Approximate values: calculated results with some random noise added.

System: an Ir Σ13(320) GB with Cl substituted for Ir at the open site; functional: approximate r²SCAN (Ansatz, on a learned potential's structure, grain ang: 15, mesh ang: 24, relaxed ang: 11); segregation energy per defect: about -3.55 eV.
Density functional theory with approximate LDA (VASP, on a learned potential's structure, mesh ang: 32) puts the segregation energy per defect for a Σ19(331) grain boundary in Rh with S at interstitial site 1 at about -1.3 eV.
Entry for a Σ5(310) grain boundary in Mo with S in hole 3: approximate LDA (Quantum ESPRESSO, on a learned potential's structure) segregation energy per defect = -2.7 eV.
For a (20-21) grain boundary in Ru with S for its tight atom, the segregation energy per defect expected from approximate r²SCAN is -0.77 eV.
We consider a (10-13) grain boundary in Ru with C in hole 1 and O in hole 2, for which the approximate LDA (VASP, on a learned potential's structure, mesh ang: 32) segregation energy per defect is about -0.81 eV.
The approximate HSE06 (VASP, on a learned potential's structure, coarse mesh) data give the segregation energy per defect for a Σ11(113) grain boundary in Cu with C in hole 1, in a 3-fold cell as -0.73 eV.
Approximate r²SCAN predicts the segregation energy per defect for the Cu Σ13(320) GB with substitutional S at the small-volume site to be -0.65 eV.
Applied to the Ru (10-14) grain boundary (structure 2) with C at interstitial site 1, approximate r²SCAN (VASP, on a learned potential's structure, cutoff ev: 450, mesh ang: 32, semicore: True) gives the segregation energy per defect as -1.9 eV.
